Estimates, from a fitted model

ML-estimated stiffness coefficient C11 [GPa]:
TaZrV = 161
Mg0.94Fe0.06O2H2 = 153
Mo3P7 = 326
HfSbPt = 203
Ba0.81Sr0.19WO4 = 105
Pt0.9Br0.1 = 299
Ti0.2Si0.8O2 = 148
YbAsS4 [I41/amd] = 76
PdNiO2 = 259
Hf23Mn23Ni54 = 198
TbNi2CO2 [I4/mmm] = 290
GeH2I2 = 13.9
DyRu4Sb12 = 177
PtSe = 154
GaPd3 = 218
RbLu2NiCCl5 = 56
Ta0.261Nb0.609B2 = 586
Ti0.25Hf0.75O2 [P42/mnm] = 293
LaGa3As4 = 115
Ir0.02Pt0.98 = 340
CuAs = 122
GaCu3 = 154
TaB12 = 470
La3MnGaFe2O10 = 243
KBaF3 = 77
Na2Cu2Si2O7 = 142
MnH2 = 134
V0.81Co0.19 = 267
Ba4La2Ti3Te13 = 63
F2 = 6.3
Mn2.43Y0.0235Fe0.4465Ca0.12Al1.98Si3O12 = 308
Mg0.99Mn0.01O2H2 = 159